Approximate values: calculated results with some random noise added.

The approximate HSE06 + spin-orbit coupling functional places the conduction-band edge of In<sub>0.5625</sub>Al<sub>0.4375</sub>As<sub>0.375</sub>P<sub>0.625</sub> above that of In<sub>0.0625</sub>Al<sub>0.9375</sub>As for In0.0625Al0.9375As/In0.5625Al0.4375As0.375P0.625 on GaAs(110) at 0.1 eV.
For reference, the approximate HSE06 + spin-orbit coupling conduction-band edge of Ge above that of MgS<sub>0.875</sub>Te<sub>0.125</sub> for the MgS<sub>1−x</sub>Te<sub>x</sub> (x = 0.125)–Ge heterointerface, pseudomorphic on GaAs(110) (remark: this method failed a lab check: barrier for electrons) is -0.4 eV.
Entry for the In<sub>x</sub>Al<sub>1−x</sub>As (x = 0.5)–AlAs<sub>1−x</sub>Sb<sub>x</sub> (x = 0.3125) heterointerface, pseudomorphic on InP(001): approximate HSE06 + spin-orbit coupling conduction-band edge of AlAs<sub>0.6875</sub>Sb<sub>0.3125</sub> above that of In<sub>0.5</sub>Al<sub>0.5</sub>As = 0.23 eV.
Using approximate HSE06 + spin-orbit coupling, we find that the conduction-band edge of GaAs<sub>0.6875</sub>Sb<sub>0.3125</sub> above that of Al<sub>0.375</sub>Ga<sub>0.625</sub>As<sub>0.8125</sub>Sb<sub>0.1875</sub> for the Al<sub>0.375</sub>Ga<sub>0.625</sub>As<sub>0.8125</sub>Sb<sub>0.1875</sub>–GaAs<sub>1−x</sub>Sb<sub>x</sub> (x = 0.3125) heterointerface, pseudomorphic on GaAs(001) is about -0.26 eV.
Going by approximate HSE06 + spin-orbit coupling, the conduction-band edge of In<sub>0.6875</sub>Ga<sub>0.3125</sub>As above that of In<sub>0.75</sub>Ga<sub>0.25</sub>P for the In<sub>x</sub>Ga<sub>1−x</sub>P (x = 0.75)–In<sub>x</sub>Ga<sub>1−x</sub>As (x = 0.6875) heterointerface, pseudomorphic on InP(001) should be about -1.0 eV.
